Neural-network predictions for possibly hypothetical materials (not calculations):

In$_8$CrSr$_2$ (P4/mmm) | ML-r2SCAN | plasma frequency: 4.13 eV
minrecordite (CaZnC$_2$O$_6$), nitrogen substitutional on oxygen, in the growth that favours it most | ML-r²SCAN with HSE06 band edges (remark: further charges may be stable) | defect formation energy at mid-gap: 2.65 eV
Ga3Cu16Sb18Au8 (Cmcm) | ML-r2SCAN | shear modulus G: 27.6 GPa
La$_2$Ge$_5$PtRhW$_3$ (P4mm) | ML-r2SCAN | bulk elastic modulus: 148 GPa
K12Ti11WS30 (Cc) | ML-r²SCAN and r²SCAN+rVV10 | static dielectric constant κ: 15.4
ZrTe$_3$/6H-SiC(000$\bar{1}$) stack | ML-r2SCAN | interface energy E$_{int}$: 1.49 J m⁻²
GaMnLa$_3$S$_7$ (C2/m) | ML-r2SCAN | r2SCAN high-frequency relative permittivity: 6.59
Au (Fm-3m), dilute Si solute | ML-r2SCAN | solution energy E$_{sol}$ (elemental solute reference): 0.98 eV